Machine-learning estimates, not calculations

a film of rhombohedral Y₂C (0001) on cubic Mo (100) was studied in ML-predicted r2SCAN+rVV10, where its work of separation equals 2.9 J/m².
Within ML-predicted r2SCAN+rVV10, P4/mcc NbTe4(100) on P63/mmc PtSn(10-10) is found to have a work of separation of 0.7 J/m².
a film of cubic HoHg (111) on hexagonal WC (101̄1) was studied in ML-predicted r2SCAN+rVV10, where its work of separation equals 3.1 J/m².
Within ML-predicted r2SCAN+rVV10, a film of hexagonal Mg (101̄0) on tetragonal AgAlTe₂ (101) (remark: this method failed a lab check: work of separation) is found to have a work of separation of 0.9 J/m².